Pb3Bi/a-HfO2 interface / ML-r2SCAN (remark: a learned potential made the glass) / work of separation W_sep without relaxation 0.2 J/m2
Y/a-Al2O3 interface, with 4.5 O/nm² at the interface / ML-r2SCAN (remark: a learned potential made the glass) / work of separation W_sep without relaxation 3.7 J/m2
Cd3Ni/a-Al2O3 interface / ML-r2SCAN (remark: a learned potential made the glass) / work of separation W_sep without relaxation 0.5 J/m2
Zn3Si/a-SiO2 interface / ML-r2SCAN (remark: a learned potential made the glass) / work of separation W_sep without relaxation 0.3 J/m2